Rough figures, taken from calculations and perturbed at random.

For a Ba3Rh electrode on a-HfSiO4 (remark: a learned potential made the glass), the unrelaxed work of separation expected from approximate DFT-r2SCAN is 2.35 J/m².
In approximate PBE0, the transition level above valence band (+3/-1) associated with a C-on-O substitution paired with a Nb-on-Zr substitution in monoclinic ZrO2 is 3.4 eV.
For the interface between MnSi and Si(110), with segregated Pt (remark: this method failed its lab check), the approximate r2SCAN with HSE06 band edges electron barrier is about 0.27 eV.
The predicted conduction band offset (Si0.5Ge0.5 less Si) for the Si0.5Ge0.5/Si(001) heterointerface (remark: the alloy is an ordered stand-in), using approximate DFT-HSE06, is 0.07 eV.
